A fitted model's guesses for materials that may not exist.

1. In0.125Ga0.875Sb/In0.8125Al0.1875As0.6875Sb0.3125 on InAs0.0625P0.9375(110): ML-HSE06 + SOC (remark: this method failed a lab check) ΔE$_{v}$ (In$_{0.125}$Ga$_{0.875}$Sb relative to In$_{0.8125}$Al$_{0.1875}$As$_{0.6875}$Sb$_{0.3125}$) 0.5 eV
2. La$_{2}$Ni$_{3}$Cu$_{4}$ (C2/m): ML-r²SCAN plasma frequency ω$_{p}$ 3.3 eV
3. Rb$_{8}$HBr$_{3}$I$_{4}$ (R$\bar{3}$m): ML-HSE estimated VBM–CBM gap 4.2 eV
4. Be$_{2}$Al$_{2}$O$_{5}$ (C222$_{1}$): ML-r²SCAN E$_{form}$ -3.1 eV/atom
5. Ge$_{0.5}$Ti$_{0.5}$O$_{1.45}$N$_{0.36}$/GaN insulator-semiconductor interface: ML-r²SCAN with hybrid band edges (remark: a learned potential made the glass; this method failed a lab check) conduction band discontinuity (Ge$_{0.5}$Ti$_{0.5}$O$_{1.45}$N$_{0.36}$ relative to GaN) 0.9 eV
6. Hf$_{2}$Ir$_{3}$O$_{10}$F$_{30}$ (P$\bar{1}$): ML-r²SCAN+rVV10 shear elastic modulus 9 GPa
7. tetragonal BaWO$_{4}$(001) deposited on tetragonal Ta$_{2}$B(001): ML-r²SCAN+rVV10 (remark: this method failed a lab check) W$_{sep}$ 2.3 J/m^2
8. RbAgSe$_{4}$ (P2$_{1}$2$_{1}$2$_{1}$), fluorine dopant on a selenium site: ML-HSE (remark: further charges may be stable) (1+/0) CTL above the VBM 0.5 eV
9. BaLaGa3O7 (Cmm2), interstitial Zn: an ML model of the study of a defect (r²SCAN, against HSE06's band edges) (remark: further charges may be stable) formation energy of the defect with the Fermi level at mid-gap, under growth conditions that favour it 0.5 eV
10. amorphous Ge–Sb–Se (25 at.% Ge, 51 at.% Sb and 24 at.% Se): ML-r²SCAN+rVV10 (remark: a learned potential made the glass) mass density (ρ) 5.6 g/cc
11. amorphous As oxynitride with 35% N: ML-r²SCAN (remark: a learned potential made the glass) ΔE$_{f}$ -1.2 eV/atom
12. HfMoAl$_{4}$ (P6/mmm): ML-r²SCAN plasma frequency ω$_{p}$ 4.2 eV